Machine-learning estimates, not calculations

Q: What does ML-predicted HSE06 give for K on Ga's site next to interstitial O in wurtzite GaN?
A: The pair binding energy at total charge 0 is 1.35 eV.

Task: estimate the estimated HSE06 hybrid DFT result for Te on Ge's site next to interstitial vanadium (V, which isn't a vacancy) in diamond-cubic Ge [Fd-3m].
Answer: complex binding energy (energy released on pairing) for Te_Ge²⁺ + vanadium_i⁰ -> (Te_Ge-vanadium_i)²⁺ 0.27 eV

Q: What does surrogate HSE06 give for Mg on W's site next to interstitial H in bulk 2H-WSe2?
A: The neutral binding energy is 1.73 eV.

Task: estimate the surrogate HSE06 result for B on the Si sublattice next to Br on the O sublattice in α-quartz SiO2.
Answer: binding energy of the 0 complex 2.66 eV

Task: estimate the ML-HSE06 result for a complex of a B_In substitution and an extra, interstitial iron atom in InGaZnO4 [P2/m] (an ordered alloy).
Answer: binding energy in the neutral charge state 1.01 eV

Q: What does ML-predicted HSE06 give for the 1NN complex of a single Ni interstitial with Mn at an interstitial site in Cu2O [Pn-3m]?
A: The stabilization energy of the pair in Mn_i(0) + Ni_i(0) → Mn_i–Ni_i(0) is 0.39 eV.

Task: estimate the estimated HSE06 result for a complex of C on the Si site and Cd in place of one Si atom in SiGe, ordered as zinc blende (the real alloy is random).
Answer: binding energy (positive if they attract) (Fermi level at the valence band's top) 0.36 eV

Task: estimate the surrogate HSE06 result for Sn on Hf's site next to interstitial vanadium (V, which isn't a vacancy) in monoclinic HfO2 [P21/c].
Answer: association energy (Fermi level at the host's own trapped hole's level, isolated defects minus complex) 0.24 eV

Task: estimate the ML-HSE06 result for the Ag_Al-B_Al pair in wurtzite AlN [P63mc].
Answer: binding energy of the 0 complex 0.64 eV

Q: What does ML-predicted HSE06 give for Si on La's site next to Zn on La's site in hexagonal La2O3 [P-3m1]?
A: The energy lowering upon pairing, Si_La(-1) + Zn_La(-3) → Si_La–Zn_La(-4) is 0.43 eV.

Task: estimate the ML-HSE06 result for an extra, interstitial hydrogen atom beside a Cl_i interstitial in zinc-blende GaSb.
Answer: pair binding energy for a Fermi level at the valence band's top 0.11 eV

Q: What does ML-HSE06 give for substitutional F on the C sublattice next to S substituting for Si in 4H-SiC?
A: The complex binding energy for total charge +3 is 0.59 eV.

Task: estimate the surrogate HSE06 result for an As atom occupying an O site next to a Ni atom at an interstitial site in α-Al2O3.
Answer: neutral binding energy 2.17 eV

Q: What does ML-HSE06 give for Ta on Mo's site next to Ta on Mo's site in 2H-MoS2 [P63/mmc]?
A: The binding energy evaluated at mid-gap is -0.54 eV.

Task: estimate the ML-estimated HSE06 result for a nearest-neighbor pair of an extra, interstitial Ni atom and an extra, interstitial C atom in CuAu-I ordered InGaAs2 [P-4m2] (an ordered alloy).
Answer: pair binding energy (C_i(0) + Ni_i(0) → C_i–Ni_i(0)) 0.63 eV

Task: estimate the ML-predicted HSE06 result for Ba on Ge's site next to interstitial Mn in rutile GeO2.
Answer: defect-pair binding energy for Ba_Ge(-2) + Mn_i(+1) → Ba_Ge–Mn_i(-1) 1.37 eV